Machine-learning estimates for real and hypothetical materials (not calculations).

Formula; Space group; Functional; Valence-band hole effective mass [m_0]
KAlTaO3F3; Ima2, #46; ML-DFT (r2SCAN); 2.51